{"compound": "Ag2ZnSiO4", "space_group": "I-4", "method": "ML-r2SCAN", "average phonon frequency ⟨ω⟩ [cm⁻¹]": 344}
{"compound": "BeLaSi2", "space_group": "P-3m1", "method": "ML-r2SCAN", "E_coh per atom [eV/atom]": 4.71}
{"compound": "Al9In6Ca5", "space_group": "R-3m", "method": "ML-r2SCAN", "formation enthalpy with spin-orbit coupling [eV/atom]": -0.31}
{"compound": "Cr4GeTe8", "space_group": "R-3m", "method": "ML-r2SCAN", "constant-volume specific heat (Cv, 298 K) [J/(g K)]": 0.241}
{"compound": "Sr5BaO6", "space_group": "C2/m", "system": "at 300 K", "method": "ML-r2SCAN", "median phonon MFP for thermal transport [nm]": 54}
{"compound": "CdCa2Cl6", "space_group": "C2/m", "method": "ML-r²SCAN+rVV10", "D_calc [g cm⁻³]": 2.81}
{"compound": "(11-20)-oriented WCe6O12 surface", "space_group": "R-3", "method": "ML-r2SCAN", "predicted forbidden gap width at the crystal surface [eV]": 0.37}
{"compound": "CuVTlTe2O10", "space_group": "P-1", "system": "at T = 300 K", "method": "ML-r2SCAN", "constant-volume heat capacity [MJ/(m³ K)]": 2.33}
{"compound": "AuMnNaO4", "space_group": "Imma", "method": "ML-r²SCAN+U", "n-type DOS effective mass [m₀]": 3.0}
{"compound": "AuCo9V2", "space_group": "P4/mmm", "method": "ML-r2SCAN", "maximum plasma energy ħω_p [eV]": 4.16}
{"compound": "Nd3MnAlS7", "space_group": "Pbam", "method": "ML-HSE06", "electronic zero-frequency reflectivity R(0)": 0.185}
{"compound": "Zn8TeS7", "space_group": "Pm", "method": "ML-r2SCAN", "maximum g33 over all directions [mV m/N]": 16}